Machine-learning estimates for real and hypothetical materials (not first-principles results).

With ML-r2SCAN+rVV10 with HSE06 band edges, we obtain for cubic magnesium stannide (111) with a Heusler Co2FeSi(111) overlayer (remark: this method failed a lab check) an electron barrier of -0.1 eV. With ML-r2SCAN+rVV10 with HSE06 band edges, we obtain for orthorhombic barium germanate (001) with an orthorhombic chrome carbide (001) overlayer (remark: this method failed a lab check) an electron barrier of 0.4 eV. With ML-r2SCAN+rVV10 with HSE06 band edges, we obtain for orthorhombic aluminum tantalate (010) with a δ-NbN(100) overlayer (remark: this method failed a lab check) an electron barrier of 0.5 eV. With ML-r2SCAN+rVV10 with HSE06 band edges, we obtain for monoclinic yttrium tantalate (001) with an orthorhombic ditungsten carbide (010) overlayer (remark: this method failed a lab check) an electron barrier of 1.5 eV. Calculations on tetragonal copper zinc germanium sulfide (001) with a fcc platinum(100) overlayer with ML-r2SCAN+rVV10 with HSE06 band edges (remark: this method failed a lab check) yield an electron barrier of 0.8 eV. Calculations on Fd-3m LaNi2(110) on P21/m V2O5(001) with ML-r2SCAN+rVV10 with HSE06 band edges (remark: this method failed a lab check) yield an electron barrier of 0.2 eV. Calculations on orthorhombic InSbS3(001) with a fcc gold(110) overlayer with ML-r2SCAN+rVV10 with HSE06 band edges (remark: this method failed a lab check) yield an electron barrier of 0.4 eV. Calculations on Pbcn W2C(101) on P2/c InNbO4(110) with ML-r2SCAN+rVV10 with HSE06 band edges (remark: this method failed a lab check) yield an electron barrier of 0.9 eV.